# Properties predicted by machine learning (not calculations)

monoclinic MgBa$_{3}$Pd$_{8}$ (P2$_{1}$/c); ML-DFT (r2SCAN); interband part of Im ε(ω) at a photon energy of 0.5 eV: 30.3
BaAu2Sn (R-3m); ML-DFT (r2SCAN); interband part of Im ε(ω) at a photon energy of 0.5 eV: 29.6
orthorhombic NbRhPt$_{4}$ (Cmmm); ML-DFT (r2SCAN); interband part of Im ε(ω) at a photon energy of 0.5 eV: 84
trigonal Nd$_{2}$NbNi$_{2}$Te$_{4}$S (P$\bar{3}$m1); ML-r2SCAN+rVV10; interband part of Im ε(ω) at a photon energy of 0.5 eV: 16.5
cubic Y$_{2}$PtTl (Fm$\bar{3}$m); ML-DFT (r2SCAN); interband part of Im ε(ω) at a photon energy of 0.5 eV: 51
TaV2Ge (I-4); ML-DFT (r2SCAN); interband part of Im ε(ω) at a photon energy of 0.5 eV: 75
orthorhombic MnAl$_{2}$Zn$_{6}$Cu$_{3}$ (Cmme); ML-DFT (r2SCAN); interband part of Im ε(ω) at a photon energy of 0.5 eV: 92
hexagonal TmGaPt (P6$_{3}$/mmc); ML-DFT (r2SCAN); interband part of Im ε(ω) at a photon energy of 0.5 eV: 46
tetragonal Hf$_{4}$Nb$_{4}$Zn (I4/mmm); ML-DFT (r2SCAN); interband part of Im ε(ω) at a photon energy of 0.5 eV: 108
Y9Mg8Zn9Ni6Hg3 (P-62m); ML-DFT (r2SCAN); interband part of Im ε(ω) at a photon energy of 0.5 eV: 111
cubic CoPd$_{6}$Te (Fm$\bar{3}$m); ML-DFT (r2SCAN); interband part of Im ε(ω) at a photon energy of 0.5 eV: 75
rhombohedral Na$_{2}$Pt$_{3}$Ge (R$\bar{3}$m); ML-DFT (r2SCAN); interband part of Im ε(ω) at a photon energy of 0.5 eV: 49
Rh8GaSb2 (Immm); ML-DFT (r2SCAN); interband part of Im ε(ω) at a photon energy of 0.5 eV: 86
tetragonal PCu$_{6}$Ga$_{2}$ (P4/mmm); ML-DFT (r2SCAN); interband part of Im ε(ω) at a photon energy of 0.5 eV: 67
rhombohedral YNi$_{3}$Al$_{9}$ (R32); ML-DFT (r2SCAN); interband part of Im ε(ω) at a photon energy of 0.5 eV: 16.0
monoclinic PtBiSe$_{4}$ (C2/m); ML-r2SCAN+rVV10; interband part of Im ε(ω) at a photon energy of 0.5 eV: 14.3
Ca9In2Sb4 (P3221); ML-DFT (r2SCAN); interband part of Im ε(ω) at a photon energy of 0.5 eV: 10.4
orthorhombic Ti$_{2}$Mo$_{3}$Zr$_{3}$ (Ibam); ML-DFT (r2SCAN); interband part of Im ε(ω) at a photon energy of 0.5 eV: 122
YbNi2Si2 (P4/nmm); ML-DFT (r2SCAN); interband part of Im ε(ω) at a photon energy of 0.5 eV: 86
monoclinic Pd$_{7}$Sn$_{3}$ (C2/m); ML-DFT (r2SCAN); interband part of Im ε(ω) at a photon energy of 0.5 eV: 74
triclinic Mg$_{3}$Ni$_{2}$PdPt$_{3}$ (P$\bar{1}$); ML-DFT (r2SCAN); interband part of Im ε(ω) at a photon energy of 0.5 eV: 83
tetragonal MgSiNiIrPd$_{2}$ (I4/mmm); ML-DFT (r2SCAN); interband part of Im ε(ω) at a photon energy of 0.5 eV: 56
cubic LiMgPdSn (F$\bar{4}$3m); ML-DFT (r2SCAN); interband part of Im ε(ω) at a photon energy of 0.5 eV: 16.4
tetragonal Ta$_{3}$W$_{2}$Cu (P4/mmm); ML-DFT (r2SCAN); interband part of Im ε(ω) at a photon energy of 0.5 eV: 77
tetragonal Sr$_{4}$La$_{2}$Al$_{3}$Cu$_{3}$ (P4/mmm); ML-DFT (r2SCAN); interband part of Im ε(ω) at a photon energy of 0.5 eV: 55
tetragonal WRu$_{2}$Ir (P4/mmm); ML-DFT (r2SCAN); interband part of Im ε(ω) at a photon energy of 0.5 eV: 53
Mg3Zn5In3Ga10 (Pm-3n); ML-DFT (r2SCAN); interband part of Im ε(ω) at a photon energy of 0.5 eV: 199
orthorhombic Y$_{5}$Sc$_{4}$Si$_{6}$ (Fmmm); ML-DFT (r2SCAN); interband part of Im ε(ω) at a photon energy of 0.5 eV: 36.9
orthorhombic Mg$_{5}$Ir$_{6}$Sn (Cmmm); ML-DFT (r2SCAN); interband part of Im ε(ω) at a photon energy of 0.5 eV: 44.5
Hf8Cd21Mo2 (P63/mmc); ML-DFT (r2SCAN); interband part of Im ε(ω) at a photon energy of 0.5 eV: 83
orthorhombic Nb$_{2}$Ru$_{3}$Mg (Cmmm); ML-DFT (r2SCAN); interband part of Im ε(ω) at a photon energy of 0.5 eV: 34.3
cubic Ba$_{2}$Sr$_{2}$Nb$_{3}$ZnSe$_{6}$O$_{6}$ (Im$\bar{3}$m); ML-DFT (r2SCAN); interband part of Im ε(ω) at a photon energy of 0.5 eV: 1.02